Regarding Tl2In2SeO3, its ML-estimated direct band gap is 3.04 eV.

Regarding GdSbSe₂O, its ML-estimated thermal conductivity λ is 1.51 W/(m K).

Regarding Cr₀.₀₅Ga₁.₉₅O₃, its ML-estimated band gap is 4.6 eV.

Regarding Cl₂O₅Zn₆, its ML-estimated band gap is 3.7 eV.

Regarding In₂Ca₂O₅, its ML-estimated band gap is 4.0 eV.

Regarding O₃PbSn₀.₁Ti₀.₉ (P4mm), its ML-estimated lattice constant a is 4.328 Å.

Regarding Mn₁.₈Co₀.₂O₃, its ML-estimated band gap is 1.6 eV.

Regarding Na₆Mg₂O₁₆SSe₄, its ML-estimated refractive index is 1.63.